Machine-learning estimates, not calculations

According to ML-HSE06, the Hf_Ge-O_i pair in germanium has a binding energy (positive if they attract) (between neutral defects) of 0.59 eV.
At the ML-HSE06 level, Cl occupying one O site next to Ag occupying one Ga site in β-Ga2O3 shows a complex binding energy for total charge +2 of 0.3 eV.
According to estimated HSE06, N on the F site paired with a Na_Ca substitution in CaF2 [Fm-3m] has a binding energy of the neutral pair of 2.88 eV.
At the surrogate HSE06 level, the Sc_Hf substitutional defect next to one Si atom in place of a host Hf atom in monoclinic HfO2 shows a binding energy (positive if they attract) (Sc_Hf(+1) + Si_Hf(+1) → Sc_Hf–Si_Hf(+2)) of 0.48 eV.
According to ML-HSE06, As on O's site next to Y on Hf's site in Hf0.5Zr0.5O2 in hafnia's polar orthorhombic form, with Hf and Zr in alternate (001) planes has a binding energy when E_F lies at the conduction band's bottom of -0.2 eV.
According to surrogate HSE06, a nearest-neighbor pair of an extra, interstitial F atom and a Be_i interstitial in zinc-blende SiGe (an ordered alloy) (remark: shallow levels aren't counted) has a ε(+1/-1) above the valence band maximum of 0.78 eV.
At the ML-HSE06 level, substitutional phosphorus on the boron sublattice beside carbon at a nitrogen site in h-BN [P63/mmc] (remark: shallow levels aren't counted) shows a transition level below conduction band (0/-1) of 1.14 eV.
At the ML-r2SCAN level, migration of interstitial Ba in YF3 [Pnma] (orthorhombic, charge +2) shows a migration barrier of 1.81 eV.
At the estimated r2SCAN level, In_i^+3 in SiC (4H) shows a kinetic barrier to long-range diffusion of 2.08 eV.
According to estimated HSE06, O on the S site beside an In_Mo substitution in bulk 2H-MoS2 has a pair binding energy (In_Mo(-1) + O_S(0) → In_Mo–O_S(-1)) of 0.36 eV.
According to ML-predicted r2SCAN, the S interstitial in the +4 charge state in SnO2 [P42/mnm] (rutile) has a rate-limiting migration barrier of 1.61 eV.
At the ML-estimated HSE06 level, substitutional As on the O site in the first coordination shell of one Cd atom in place of a host Sn atom in litharge-type SnO shows a binding energy in the neutral charge state of 0.57 eV.
At the ML-predicted r2SCAN level, vacancy-mediated Br_Ti (V_Ti partner) in C54 TiSi2 shows a diffusion barrier of 3.84 eV.
At the ML-estimated HSE06 level, Y on Zr's site next to interstitial F in zircon-type ZrSiO4 (remark: shallow levels aren't counted) shows a 0/-1 level relative to the VBM of 1.08 eV.
At the estimated HSE06 level, the K_i-N_i complex in 2H-WS2 [P63/mmc] shows a binding energy (positive if they attract) (K_i(+1) + N_i(+1) → K_i–N_i(+2)) of -0.03 eV.
According to estimated r2SCAN, interstitially diffusing Cr carrying total charge 0 in ZnSe [F-43m] (zinc-blende) has a kinetic barrier to long-range diffusion of 0.67 eV.